{"compound": "Bi0.2Te0.64Se0.16 glass", "method": "ML-r2SCAN+rVV10", "remark": "a learned potential made the glass", "mass density ρ_m [g/cm³]": 5.99}
{"compound": "Ag0.67P0.06Se0.27 glass", "method": "ML-r2SCAN+rVV10", "remark": "a learned potential made the glass", "mass density ρ_m [g/cm³]": 7.81}
{"compound": "Ga0.12In0.11Ge0.77 glass", "method": "ML-r2SCAN+rVV10", "remark": "a learned potential made the glass", "mass density ρ_m [g/cm³]": 5.61}
{"compound": "Ge0.5Hf0.34Ga0.16O1.92 glass", "method": "ML-r2SCAN+rVV10", "remark": "a learned potential made the glass", "mass density ρ_m [g/cm³]": 6.00}
{"compound": "In0.5Sn0.27Zn0.23O1.52 glass", "method": "ML-r2SCAN+rVV10", "remark": "a learned potential made the glass", "mass density ρ_m [g/cm³]": 6.60}
{"compound": "amorphous As39Ga10Se51", "method": "ML-r2SCAN+rVV10", "remark": "a learned potential made the glass", "mass density ρ_m [g/cm³]": 4.55}
{"compound": "W0.74Ti0.21B0.05 glass", "method": "ML-r²SCAN", "remark": "a learned potential made the glass", "mass density ρ_m [g/cm³]": 15.36}
{"compound": "Hf0.48Al0.43Ca0.09O1.695 glass", "method": "ML-r2SCAN+rVV10", "remark": "a learned potential made the glass", "mass density ρ_m [g/cm³]": 6.62}
{"compound": "amorphous As17Sb15Zr68", "method": "ML-r2SCAN+rVV10", "remark": "a learned potential made the glass", "mass density ρ_m [g/cm³]": 6.61}
{"compound": "Si0.81Sr0.12Mg0.07O1.81 glass", "method": "ML-r2SCAN+rVV10", "remark": "a learned potential made the glass", "mass density ρ_m [g/cm³]": 2.60}
{"compound": "amorphous Y52N24Si24 oxide", "method": "ML-r2SCAN+rVV10", "remark": "a learned potential made the glass", "mass density ρ_m [g/cm³]": 4.42}
{"compound": "Sr0.44Ca0.34Hf0.22O1.22 glass", "method": "ML-r2SCAN+rVV10", "remark": "a learned potential made the glass", "mass density ρ_m [g/cm³]": 5.03}
{"compound": "Ta0.25Te0.55S0.2 glass", "method": "ML-r2SCAN+rVV10", "remark": "a learned potential made the glass", "mass density ρ_m [g/cm³]": 6.53}
{"compound": "amorphous La56Te44 oxide", "method": "ML-r2SCAN+rVV10", "remark": "a learned potential made the glass", "mass density ρ_m [g/cm³]": 5.79}
{"compound": "strontium barium oxynitride glass (Ba/(Sr+Ba) = 0.26, N/(N+O) = 0.5)", "method": "ML-r2SCAN+rVV10", "remark": "a learned potential made the glass", "mass density ρ_m [g/cm³]": 4.43}
{"compound": "Ta0.36Co0.23Fe0.22B0.19 glass", "method": "ML-r²SCAN", "remark": "a learned potential made the glass", "mass density ρ_m [g/cm³]": 12.37}
{"compound": "non-crystalline (SiO2)0.675(La2O3)0.325", "method": "ML-r2SCAN+rVV10", "remark": "a learned potential made the glass", "mass density ρ_m [g/cm³]": 4.62}
{"compound": "amorphous Zr53Mo47 oxide", "method": "ML-r2SCAN+rVV10", "remark": "a learned potential made the glass", "mass density ρ_m [g/cm³]": 5.24}
{"compound": "Ti0.42Ge0.33Sc0.25O1.875 glass", "method": "ML-r2SCAN+rVV10", "remark": "a learned potential made the glass", "mass density ρ_m [g/cm³]": 4.01}
{"compound": "Ga0.66Zn0.3Mg0.04O1.33 glass", "method": "ML-r2SCAN+rVV10", "remark": "a learned potential made the glass", "mass density ρ_m [g/cm³]": 5.19}
{"compound": "In0.62B0.3Al0.08O1.5 glass", "method": "ML-r2SCAN+rVV10", "remark": "a learned potential made the glass", "mass density ρ_m [g/cm³]": 5.53}
{"compound": "Zn0.46In0.44Si0.1O1.32 glass", "method": "ML-r2SCAN+rVV10", "remark": "a learned potential made the glass", "mass density ρ_m [g/cm³]": 5.91}
{"compound": "Ga0.66Nb0.2P0.14O1.84 glass", "method": "ML-r2SCAN+rVV10", "remark": "a learned potential made the glass", "mass density ρ_m [g/cm³]": 4.41}
{"compound": "amorphous Zr53Hf33Zn14 oxide", "method": "ML-r2SCAN+rVV10", "remark": "a learned potential made the glass", "mass density ρ_m [g/cm³]": 6.94}